Surrogate-model predictions

| Formula | Theory | Remark | Work of separation [J/m²] |
|---|---|---|---|
| P2₁/m MoTe₂(001) on top of Pm3̄m ErMg(110) | estimated r²SCAN+rVV10 | - | 1.7 |
| P6̄m2 TaN(112̄0) on top of P3̄m1 NiTe₂(0001) | estimated r²SCAN+rVV10 | - | 1.8 |
| P4/mmm MnIr(110) on top of Pm3̄m TiIr₃(110) | estimated r²SCAN+rVV10 | - | 5.2 |
| Cu3Au(111) on KTaO3(110) (cubic perovskite structure) | estimated r²SCAN+rVV10 | this method failed a lab check: a work of adhesion's change between two substrates | 0.9 |
| I4₁md TaP(101) on top of P6₃/mmc Er(0001) | estimated r²SCAN+rVV10 | - | 4 |
| Pm3̄m Ca₃PN(110) on top of Fd3̄m Ag₂MoO₄(110) | estimated r²SCAN+rVV10 | - | 2.2 |
| P4/mmm Sr₂Nb₅O₉(001) on top of Pnnm CuSe₂(010) | estimated r²SCAN+rVV10 | - | 1.3 |
| P2₁/m TaSe₃(001) on top of Fm3̄m ThO₂(111) | estimated r²SCAN+rVV10 | this method failed a lab check: work of separation | 0.5 |
| Pm3̄m Ti₃AlC(100) on top of Cmce Ba₂PdF₆(100) | estimated r²SCAN+rVV10 | this method failed a lab check: work of separation | 1.9 |
| Pm3̄m LaSn₃(100) on top of P2₁3 RhSi(110) | estimated r²SCAN+rVV10 | - | 2.1 |
| P6₃/mcm Hf₅Si₃(101̄0) on top of Fm3̄m LaH₂(110) | estimated r²SCAN+rVV10 | - | 1.9 |
| Pnma MoGe2(101) on F-43m BN(100) | estimated r²SCAN+rVV10 | this method failed a lab check: work of separation | 2.5 |
| P4/mmm CuAu(110) on top of F4̄3m GaAs(111)B | estimated r²SCAN+rVV10 | this method failed a lab check: work of separation | 1.7 |
| C2/m Ta2Te3(20-1) on P63mc BeO(10-10) | estimated r²SCAN+rVV10 | this method failed a lab check: work of separation | 0.3 |
| Nb₂C(011̄2) covered by Zn(0001) | estimated r²SCAN+rVV10 | this method has passed no lab check, and failed one on pairs that react | 2.9 |
| C2/c Pd5B2(100) on P63/mmc Ti(10-11) | estimated r²SCAN+rVV10 | - | 4.5 |
| Pm-3m AuZn(110) on Fm-3m YN(100) | estimated r²SCAN+rVV10 | this method failed a lab check: work of separation | 1.4 |
| Fd-3m PrPt2(111) on I4/mcm Hf2Si(001) | estimated r²SCAN+rVV10 | - | 3.7 |
| Fm-3m ScS(100) on P6/mmm YSi2(10-11) | estimated r²SCAN+rVV10 | - | 0.9 |
| Fm3̄m Pt(100) on top of I4̄2m Cu₂CdSiTe₄(001) | estimated r²SCAN+rVV10 | this method failed a lab check: work of separation | 2.3 |
| Pm3̄m BaMoO₃(110) on top of Fm3̄m Ir(100) | estimated r²SCAN+rVV10 | - | 2.3 |
| Pm3̄m Cu₃Au(100) on top of P6/mmm ScB₂(0001) | estimated r²SCAN+rVV10 | - | 4.5 |
| LaInO₃(001) covered by Ag(111) | estimated r²SCAN+rVV10 | this method failed a lab check: a work of adhesion's change between two substrates | 1 |
| Nb₂C(011̄2) covered by Ru(0001) | estimated r²SCAN+rVV10 | this method has passed no lab check, and failed one on pairs that react | 4.3 |
| Cmcm TiSi₂(021) on top of I4/mcm Nb₅Si₃(110) | estimated r²SCAN+rVV10 | - | 3.8 |
| Fd3̄m YRh₂(100) on top of Fm3̄m HfB₁₂(100) | estimated r²SCAN+rVV10 | - | 4.4 |
| P6₃/mmc PtSb(101̄1) on top of P4̄2₁m BaS₃(100) | estimated r²SCAN+rVV10 | this method failed a lab check: work of separation | 0.9 |
| Pm3̄m ScAl₃(111) on top of P3̄m1 SrMg₂N₂(0001) | estimated r²SCAN+rVV10 | this method failed a lab check: work of separation | 1.2 |
| P4/mmm NbIr(101) on top of P2₁/m TaS₃(101̄) | estimated r²SCAN+rVV10 | - | 1.7 |
| Pbcn Mo2C(111) on Im-3m Mo(110) | estimated r²SCAN+rVV10 | - | 4.8 |
| β-silicon nitride-type Si₃N₄(101̄0) covered by Ir(001) | estimated r²SCAN+rVV10 | this method failed its lab check | 2.9 |
| P4/mmm NbIr(100) on top of I4̄2d ZnCN₂(110) | estimated r²SCAN+rVV10 | this method failed a lab check: work of separation | 1.6 |